Please note that all values here are machine-learned estimates of the indicated method's results, not actual calculations or measurements. Some random noise has been added.

The entry for the interface between Cu3Au(111) and rutile-type IrO2(101) containing H at 0.19 monolayer coverage (remark: this method has passed no lab check, and failed one on pairs that react) records the ML-r2SCAN+rVV10 impurity-modified work of separation as about 1.88 J/m².
The segregation energy (negative when the best interface site is more stable than a site inside the semiconductor) for interstitial Cu in the interfacial region of Be/Si(110) (remark: an idealized interface), according to ML-r2SCAN, is -1.3 eV.
For the Cd (hcp)/Si(110) heterointerface hosting one Ta atom in an interstitial position (remark: an idealized interface), ML-r2SCAN gives the interface segregation energy (lowest-energy interface site minus semiconductor bulk site) as about -1.4 eV.
The ML-r2SCAN+rVV10 prediction for the interfacial work of separation of Pt(001) deposited over an amount of B equivalent to 1.00 ML on rutile-type IrO2(110) (remark: this method has passed no lab check, and failed one on pairs that react) is 3.6 J/m2.
Method: ML-HSE06; property: binding energy (separated minus paired, all defects neutral); structure: the Y-on-C substitution in the first coordination shell of substitutional O in C; value: 7.4 eV.
Going by ML-r2SCAN, the dopant segregation energy (positive if the dopant prefers the semiconductor interior to every interface site) for a single Se atom replacing Si at the buried interface of NiGa-covered SiGe(001) (remark: an idealized interface) should be -1.5 eV.
Using ML-r2SCAN, we find that the interfacial dopant segregation energy for a substitutional Sn atom at the TiAl/SiGe(110) interface (remark: an idealized interface) is -0.4 eV.
Density functional theory with ML-r2SCAN puts the segregation energy per dopant atom for interstitial Al at the PtGe2/Ge(001) interface (remark: an idealized interface) at -3.5 eV.
[ML-HSE06] The neutral binding energy (referenced to the two isolated neutral defects, positive if pairing is favoured) for a complex of the C interstitial and Sr at a site normally held by Ge at nearest-neighbour separation in SiGe, ordered as zinc blende (the real alloy is random) is 1.8 eV.
The ML-HSE06 functional places the pair dissociation energy (energy needed to split the neutral pair into isolated neutral defects) for Mg on the In sublattice and Cl substituting for As on neighbouring sites in InGaAs2 at 1.83 eV.
In the ML-r2SCAN+rVV10 description of the interface between Mo(110) and rhombohedral perovskite-type LaAlO3(10-10) containing S at a coverage of 0.55 ML (remark: this method failed a lab check: a work of adhesion's change between two substrates), the work of adhesion (energy per area to part the interface into relaxed surfaces, leaving the impurity where the energy is lower) is 0.4 J/m².
The ML-HSE06 number for the complex binding energy (sum of the two neutral formation energies minus that of the neutral pair) of an interstitial Cr atom paired with As occupying one Ga site at nearest-neighbour distance in zinc-blende GaP is about 0.83 eV.
The neutral-pair binding energy (positive when the pair is more stable than its separate neutral parts) that ML-HSE06 assigns to a single N interstitial next to interstitial Ru in SiGe is about 1.6 eV.
With ML-HSE06, the trap binding energy (last interstitial only, all species neutral, positive if trapped) for silicon containing the N_i defect attached to the dopant-decorated vacancy SeV is about 4.22 eV.
The ML-HSE06 neutral-interstitial binding energy for the complex formed when one Fe atom in an interstitial position joins a single Be3V defect in Si (Fd-3m) is 2.34 eV.
System: one F atom in an interstitial position at the junction of amorphous Ga2O3 and Si(001) (remark: an idealized interface; a learned potential made the glass); functional: ML-r2SCAN; energy of segregation (dopant at the optimal interface site minus dopant in the semiconductor): about -2.1 eV.
Result for a pair of adjacent defects in β-Si3N4 comprising one Hf atom in an interstitial position and S on the N sublattice, ML-HSE06 level, defect binding energy (pair and separate parts all uncharged, positive means bound): 0.1 eV.
